Values estimated by a neural network for known or invented materials

Y9Mn3Co2Rh (I-43m) by ML-DFT-r2SCAN => N(E_F) 0.68 per eV per atom
Ca2AcN2 (C2/m) by ML-DFT-r2SCAN => N(E_F) 0.165 per eV per atom
Mo3PdO10 (I4/mmm) by ML-r2SCAN+rVV10 => N(E_F) 0.113 per eV per atom
HfAl2Pt2C2 (R-3m) by ML-DFT-r2SCAN => N(E_F) 0.290 per eV per atom